Estimates, from a fitted model

Columns: ML-estimated refractive index n; ML-estimated fundamental band gap [electron volts]; ML-estimated formation enthalpy per atom [eV/at.]
Pd₀.₁₄₅₅Pt₀.₈₂₄₅Se₂ | 4.29, 0.8, -0.35
CoBrH₄O₃ (Pm-3m) | 1.72, 3.6, -1.00
ScSBr | 2.29, 3.1, -2.12
CsAg(CN)2 | 1.52, 4.4, 0.04
C₃H₄O₂N₅SeI | 1.95, 2.7, 0.02
N₀.₂P₀.₈H₄HgCl₃ | 1.81, 3.9, -0.56
LuBiO₃ | 2.34, 2.9, -2.52
BeZn0.1Ge0.9P2 | 3.10, 1.8, -0.35
NH₄MgF₃ | 1.39, 9.3, -1.88
Na₂SrSiO₄ | 1.62, 5.5, -2.83
Eu₃B₅O₁₂ | 1.85, 3.9, -3.12
TlAlS₂ | 2.51, 2.7, -1.02
Na4KAl3F14 | 1.33, 10.6, -3.58
Cs₂MoF₆ (P-3m1) | 1.49, 2.4, -2.94
SrH₅C₃SeO₆ | 1.71, 4.1, -1.18
B₀.₇₉Ga₀.₂₁N | 2.08, 5.5, -1.12